Machine-learning estimates for real and hypothetical materials (not calculations).

ML-DFT (r2SCAN) run on Tm6Fe2Tl (Immm), Tl and Fe on each other's sites, charge: 0 finished: E_f (close antisite pair) = 0.8 eV
ML-DFT (r2SCAN) run on LaFe4Au3O12 (Im-3), Fe and La on each other's sites, charge: 0 finished: E_f (close antisite pair) = 3.8 eV
ML-DFT (r2SCAN) run on Y4MgRu (F-43m), Y and Mg on each other's sites, charge: 0 finished: E_f (close antisite pair) = 1.0 eV
ML-r2SCAN+rVV10 run on ordered Mg0.5Zn0.5P2 (P4_1), P and Mg on each other's sites, charge: 0 finished: E_f (close antisite pair) = 2.8 eV
ML-DFT (r2SCAN) run on W5AuBi (P4mm), Bi and Au on each other's sites, charge: 0 finished: E_f (close antisite pair) = 1.5 eV
ML-DFT (r2SCAN) run on Ba2Ta4AgAu (P31m), Ag and Ta on each other's sites, charge: 0 finished: E_f (close antisite pair) = 0.9 eV
ML-DFT (r2SCAN) run on ScMn3Si4 (R-3), Si and Mn on each other's sites, charge: 0 finished: E_f (close antisite pair) = 2.1 eV
ML-DFT (r2SCAN) run on SrB2O4 (Pnma), Sr and B on each other's sites, charge: 0 finished: E_f (close antisite pair) = 5.2 eV
ML-DFT (r2SCAN) run on BaMgZnF6 (P-31c), Mg and Zn on each other's sites, charge: 0 finished: E_f (close antisite pair) = -0.2 eV
ML-DFT (r2SCAN) run on La2Ti2CSi (P4mm), C and Si on each other's sites, charge: 0 finished: E_f (close antisite pair) = 1.9 eV
ML-r2SCAN+rVV10 run on ordered Ba0.5Ca0.5S (C2/m), Ba and S on each other's sites, charge: 0 finished: E_f (close antisite pair) = 8.4 eV
ML-DFT (r2SCAN) run on ZnTa2(As2O7)3 (P2_1/c), Ta and Zn on each other's sites, charge: 0 finished: E_f (close antisite pair) = 1.3 eV
ML-DFT (r2SCAN) run on Mn3In (Fm-3m), Mn and In on each other's sites, charge: 0 finished: E_f (close antisite pair) = 0.6 eV
ML-DFT (r2SCAN) run on ZnP2 (C2/c), Zn and P on each other's sites, charge: 0 finished: E_f (close antisite pair) = 2.7 eV
ML-DFT (r2SCAN) run on Hf5GaSb3 (P6_3/mcm), Ga and Sb on each other's sites, charge: 0 finished: E_f (close antisite pair) = 0.9 eV
ML-DFT (r2SCAN) run on HoHf3Ge2S2 (P3m1), Hf and Ho on each other's sites, charge: 0 finished: E_f (close antisite pair) = 0.2 eV